Ba$_2$PtInCoZn$_3$(0001) surface [#187] by ML-r2SCAN+rVV10 -> surface energy 0.8 J/m2
Ca$_3$SnF$_2$(0 1 0) surface [#62] by ML-DFT-r2SCAN -> surface energy 0.6 J/m2
Na$_2$Cr$_2$HfS$_6$ [#12] by ML-DFT-HSE06 -> electronic permittivity 6.0
HfThGa$_4$Br$_{12}$ [#12] by ML-DFT-r2SCAN -> bulk modulus 9 GPa